ML estimates (not calculations).

ML-GW (G0W0@r²SCAN) run on TaNb2O7F [Cmmm] finished: estimated E_gap = 3.34 eV
ML-HSE06 hybrid DFT run on Li2InSi4P11 [Cmc21] finished: estimated E_gap = 1.88 eV
ML-GW (G0W0@r²SCAN) run on AgMgBeAlTe4 [R-3] finished: estimated E_gap = 3.09 eV
ML-HSE06 hybrid DFT run on LaFeF6 [P41] finished: estimated E_gap = 5.38 eV
ML-HSE06 hybrid DFT run on CsGeSe2 [C2/m] finished: estimated E_gap = 2.28 eV
ML-HSE06 hybrid DFT run on RbNaThTe3 [Cmcm] finished: estimated E_gap = 2.39 eV
ML-HSE06 hybrid DFT run on Ra2TiO4 [I4/mmm] finished: estimated E_gap = 3.35 eV
ML-HSE06 hybrid DFT run on YBrCl2 [P21/m] finished: estimated E_gap = 5.04 eV